Machine-learning estimates, not calculations

4H-SiC (P63mc), Bi on C's site next to K on Si's site; ML-predicted hybrid DFT (HSE06); binding energy (positive if they attract) (between neutral defects) 4 eV
monoclinic HfO2 (P2_1/c), Sc–N defect pair (Sc_Hf–N_i); estimated hybrid DFT (HSE06); binding energy (positive if they attract) (Sc_Hf(-1) + N_i(-1) → Sc_Hf–N_i(-2)) -0.09 eV
monoclinic ZrO2, Sb–Si defect pair (Sb_Zr–Si_Zr); estimated hybrid DFT (HSE06); binding energy (positive if they attract) (Sb_Zr(+1) + Si_Zr(0) → Sb_Zr–Si_Zr(+1)) 0.39 eV
HfZrO4 (Pc), Zn on Hf's site next to a vacancy of Hf, an ordered alloy; ML-predicted hybrid DFT (HSE06) (remark: shallow levels aren't counted); transition level above valence band (0/-1) 1.33 eV